# Learned estimates of DFT results for known or invented materials (not calculations)

We ran ML-r²SCAN on Li3Gd2ScH6O9 [P1] and found that its electronic permittivity is 3.15.

When rhombohedral MoSi2O4 [#160] is calculated with ML-r²SCAN, the electronic permittivity by r2SCAN is 4.03.

When InGaCl4 [Pnma] is calculated with ML-HSE06, the electronic permittivity is 3.22.

We ran ML-r²SCAN on cubic perovskite rubidium strontium fluoride and found that its electronic permittivity is 1.98.

When AlPS4 [Fmmm] is calculated with ML-r²SCAN, the electronic permittivity by r2SCAN is 4.02.

When cubic rhenium selenide sulfide [#216] is calculated with ML-r²SCAN, the electronic permittivity is 13.2.

We ran ML-r²SCAN+U on Ca7Mn4O16(AsO4)2 [P1] and found that its electronic permittivity is 3.73.

When orthorhombic ZrSnW4O16 [#36] is calculated with ML-r²SCAN, the electronic permittivity by r2SCAN is 4.65.

When monoclinic Nb3O7F [#8] is calculated with ML-r²SCAN, the electronic permittivity is 4.99.

When monoclinic CsAg3O2 [#12] is calculated with ML-r²SCAN, the electronic permittivity is 5.16.

When triclinic NaMg2V3O10 [#2] is calculated with ML-HSE06, the electronic permittivity is 3.35.

When tetragonal BaIn2Se4 [#141] is calculated with ML-HSE06, the electronic permittivity is 5.56.

When CdZr2O5 [C2/c] is calculated with ML-r²SCAN, the electronic permittivity by r2SCAN is 4.43.

We ran ML-HSE06 on trigonal CdBeTe2 [#156] and found that its electronic permittivity is 7.06.

We ran ML-HSE06 on monoclinic NbH4ScPO4·H2O [#7] and found that its electronic permittivity is 3.31.

We ran ML-r²SCAN and r²SCAN+rVV10 on tetragonal Ag2ScInS4 [#82] and found that its electronic permittivity is 5.97.

When triclinic C20H22N4O6 [#2] is calculated with ML-HSE06, the electronic permittivity is 2.89.

We ran ML-r²SCAN+U and HSE06 on LuCrO3 [Pnma] and found that its electronic permittivity is 4.63.

We ran ML-HSE06 on tetragonal Ag2CdGeS4 [#82] and found that its electronic permittivity is 5.80.

We ran ML-HSE06 on monoclinic K4MgP14 [#12] and found that its electronic permittivity is 4.78.

When monoclinic SrLaGaSnO6 [#7] is calculated with ML-r²SCAN, the electronic permittivity is 4.24.

We ran ML-HSE06 on triclinic Li3MnCu3SiS6 [#2] and found that its electronic permittivity is 5.34.

We ran ML-HSE06 on tetragonal Ba2CuInO3S [#129] and found that its electronic permittivity is 4.77.

When orthorhombic Na2CuAlP2 [#72] is calculated with ML-HSE06, the electronic permittivity is 7.26.

When Na2HgSnS4 [I-42m] is calculated with ML-r²SCAN, the electronic permittivity by r2SCAN is 5.16.

When monoclinic Ag3SnF7 [#12] is calculated with ML-HSE06, the electronic permittivity is 2.60.

When rhombohedral LiGdS2 [#166] is calculated with ML-r²SCAN and PBEsol, the electronic permittivity is 6.20.

We ran ML-HSE06 on triclinic Ba3YSc2Co3O12 [#2] and found that its electronic permittivity is 4.51.

We ran ML-r²SCAN on Ag2Ca6Mg3ZrS12 [Cm] and found that its electronic permittivity by r2SCAN is 5.64.

We ran ML-r²SCAN and HSE06 on monoclinic GeRuSiO6 [#14] and found that its electronic permittivity is 5.21.

When Ta9O21(PO4) [I-4] is calculated with ML-r²SCAN, the electronic permittivity is 4.53.

We ran ML-r²SCAN on tetragonal neodymium orthoantimonate [#88] and found that its electronic permittivity is 4.00.